# Machine-learning estimates for real and hypothetical materials (not calculations)

compound  symmetry  functional  mh* [mₑ]
Al2NbO5  P-1  ML-DFT-r2SCAN  5